Surrogate-model predictions

crystal, method, remark, result
film of NiB(010) (Cmcm) on Ba3V2O8(0001) (R-3m), surrogate r2SCAN+rVV10, this method failed a lab check: work of separation, work of separation (WoS) 0.41 J/m²
film of PdHg(110) (P4/mmm) on Co2Si(101) (Pnma), surrogate r2SCAN+rVV10, -, work of separation (WoS) 3.09 J/m²
interface between Nb(110) and TiAl-ended antiperovskite-structured Ti3AlN(001), surrogate r2SCAN+rVV10, "this method has passed no lab check, and failed one on pairs that react", interfacial cleavage energy 3.45 J/m²
P4/mmm Ba2Nb5O9(001) on P63/mmc Tb(10-10), surrogate r2SCAN+rVV10, -, work of separation (WoS) 2.46 J/m²
I4/mcm Pt3Ge(101) on P6/mmm LaZn5(0001), surrogate r2SCAN+rVV10, -, work of separation (WoS) 3.62 J/m²
Ca(111) on Sr-ended SrZrO3(101) (orthorhombic perovskite structure), surrogate r2SCAN+rVV10, this method failed a lab check: a work of adhesion's change between two substrates, interfacial cleavage energy 0.93 J/m²
Pnnm CrB4(100) on Pnma Na2S5(110), surrogate r2SCAN+rVV10, this method failed a lab check: work of separation, work of separation (WoS) 2.61 J/m²
film of TaRu(101) (P4/mmm) on ScB2(0001) (P6/mmm), surrogate r2SCAN+rVV10, -, work of separation (WoS) 5.75 J/m²
film of In(101) (I4/mmm) on PbI2(0001) (P63mc), surrogate r2SCAN+rVV10, this method failed a lab check: work of separation, work of separation (WoS) 0.25 J/m²
Fm-3m Cu(111) on Pm-3m TmIn3(111), surrogate r2SCAN+rVV10, -, work of separation (WoS) 2.45 J/m²
film of SiC2N4(111) (Pn-3m) on CaSnO3(0001) (R-3), surrogate r2SCAN+rVV10, -, work of separation (WoS) 1.38 J/m²
Fddd Ag2SO4(001) on R-3c CaCO3(0001), surrogate r2SCAN+rVV10, -, work of separation (WoS) 0.94 J/m²